Machine-learning estimates for known or invented materials.

[ML-r2SCAN] Be2BaAs2 (Pc): isotope-pure κph at T = 300 K, averaged over directions (BTE, r2SCAN) = 5.1 W/mK
[ML-r2SCAN] NiCu3 (P63/mmc), (0001) surface: E_vac − EF = 4.91 eV
[ML-r²SCAN with hybrid band edges] a-Sr0.7Ge0.3O1.3/GaAs insulator-semiconductor interface (remark: a learned potential made the glass; this method failed a lab check): electron tunneling barrier = 1.40 eV
[ML-r2SCAN] ZrCs2O3 (Cmcm): isotope-pure κph at T = 300 K, averaged over directions (BTE, r2SCAN) = 1.66 W/mK
[ML-r²SCAN+rVV10] V(110)/MgF2(100) stack (remark: this method failed a lab check): work of separation = 0.80 J m-2
[ML-r²SCAN+rVV10] amorphous Sb64S26Te10 (remark: a learned potential made the glass): formation energy = -0.02 eV per atom
[ML-r2SCAN] (201)-oriented BiCuS surface (Pnma): specific surface energy = 0.29 J m-2
[ML-r2SCAN] melt-quenched amorphous Sn17Zr16.3O66.7 (remark: a learned potential made the glass): low-frequency dielectric constant = 17.9